Estimates from a network trained on simulations for real and hypothetical materials (not calculations):

Crystal; Symmetry; Theory; Mean atomic volume [Å³ per atom]
Cs3LiMgInAs3; #39; ML-HSE06+D3; 29.6